Machine-learning estimates, not calculations

compound, functional, remark, work of separation [J/m²]
D03 Fe3Al(100)/tetragonal Bi2O2Se(103), ML-r2SCAN+rVV10, this method failed a lab check: work of separation, 2.05
monoclinic CoGe(001)/trigonal HfTe2(0001), ML-r2SCAN+rVV10, -, 1.28
CaCu5-type YCo5(10-10)/orthorhombic NbB(001), ML-r2SCAN+rVV10, -, 4.99
Pm-3m MgAu(110) on P6/mmm HfB2(0001), ML-r2SCAN+rVV10, -, 3.42
P4/nmm ZrS(001) on Immm Li2PdO2(001), ML-r2SCAN+rVV10, this method failed a lab check: work of separation, 1.16
Ba(110)/CoSi(110) (FeSi structure), ML-r2SCAN+rVV10, "this method has passed no lab check, and failed one on pairs that react", 2.17
C49 ZrSi2(010)/orthorhombic PtSi(100), ML-r2SCAN+rVV10, -, 3.68
tetragonal BaCu2O2(100)/monoclinic AlGa3N4(010) [wurtzite (11-20)], ML-r2SCAN+rVV10, -, 1.83
orthorhombic ZrGe2(001)/anti-ThCr2Si2-type Gd2BiO2(103), ML-r2SCAN+rVV10, -, 1.39
orthorhombic Ag2BaSnSe4(001)/rhombohedral BaTiF6(01-12), ML-r2SCAN+rVV10, -, 0.54
rhombohedral CuInO2(01-12)/orthorhombic OsP2(001), ML-r2SCAN+rVV10, -, 1.74
orthorhombic Zr3AlN(021)/tetragonal TiGa3(001), ML-r2SCAN+rVV10, -, 3.27
cubic PdCu3(110)/orthorhombic TiGe2(010), ML-r2SCAN+rVV10, -, 2.96
monoclinic Ni5Ge3(100)/B20 PdGa(111), ML-r2SCAN+rVV10, -, 3.01
β′-NbRu(110)/fcc Rh(100), ML-r2SCAN+rVV10, -, 6.13
R-3 SbI3(01-12) on Fm-3m PbS(111), ML-r2SCAN+rVV10, -, 0.31
D0a TaNi3(001)/orthorhombic Ni3B(010), ML-r2SCAN+rVV10, -, 5.33
Pt3Sn(111)/Ta-terminated TaN(10−11) (tungsten carbide structure), ML-r2SCAN+rVV10, "this method has passed no lab check, and failed one on pairs that react", 4.35
Os(0001)/YF3(111) (β-YF3 structure), ML-r2SCAN+rVV10, this method failed a lab check: a work of adhesion's change between two substrates, 0.72
I4/mmm MoSi2(101) on Cmcm FeAl6(001), ML-r2SCAN+rVV10, -, 2.98
Fm-3m CaO(100) on I-43d Bi4Ge3O12(100), ML-r2SCAN+rVV10, -, 0.74
hexagonal Mg(0001)/cubic TmMg(110), ML-r2SCAN+rVV10, -, 1.68
hcp Er(10-10)/orthorhombic BaAg2(011), ML-r2SCAN+rVV10, -, 1.52
cubic LaSe(100)/cubic HfC(100), ML-r2SCAN+rVV10, -, 1.15